Estimated by a model fitted to DFT

- baddeleyite-type HfO2, manganese atom at an interstitial site beside substitutional tungsten on the hafnium sublattice: surrogate HSE06 (remark: shallow levels aren't counted) position of the +4/+3 level above the VBM 2.04 eV
- 4H-SiC, Li_i interstitial beside interstitial H: ML-predicted HSE06 binding energy (positive if they attract) (Fermi level at the valence band's top) 0.1 eV
- wurtzite AlN, K on Al's site next to a vacancy of N: estimated HSE06 complex binding energy, K_Al(0) + v_N(+2) → K_Al–v_N(+2) 3.91 eV
- low quartz (SiO2), one K atom in an interstitial position next to the Sr_Si substitutional defect: ML-predicted HSE06 (remark: shallow levels aren't counted) ε(+1/0) referenced to the valence band edge 1.87 eV
- theta-Al2O3 (C2/m), S replacing an O atom next to a Be_i interstitial: ML-estimated HSE06 (remark: shallow levels aren't counted) depth of the +2/0 level below the CBM 1.68 eV
- monoclinic ZrO2, single Li interstitial paired with W on the Zr sublattice at nearest-neighbour distance: ML-predicted HSE06 energy lowering upon pairing, W_Zr(-1) + Li_i(-1) → W_Zr–Li_i(-2) 0.51 eV